Estimated by a model fitted to DFT

formula & method & remark & interfacial work of separation [J/m²] \\
\hline
TiAl(101) in contact with Ta₂B(101) (CuAl2 structure) & ML-estimated r2SCAN+rVV10 & this method has passed no lab check, and failed one on pairs that react & 3.9 \\
Ga(010) in contact with ZnF₂(100) (rutile structure) & ML-estimated r2SCAN+rVV10 & this method has passed no lab check, and failed one on pairs that react & 1 \\
Cmcm BaZnOS(010) on top of Pm3̄m PbTiO₃(100) & ML-estimated r2SCAN+rVV10 & - & 0.6 \\
Fm3̄m Co(100) on top of F4̄3m YNiSb(100) & ML-estimated r2SCAN+rVV10 & this method failed a lab check: work of separation & 2.2 \\